Estimates for ideal, clean interfaces

According to ML-estimated r2SCAN+rVV10, hexagonal Hf₅Si₃(0001)/cubic YSe(100) has an ideal work of separation of 1.88 J/m2.

At the ML-estimated r2SCAN+rVV10 level, monoclinic Sr₂Ru₃O₁₀(101̄)/tetragonal CaHI(001) (remark: this method failed a lab check: work of separation) shows an ideal work of separation of 0.44 J/m2.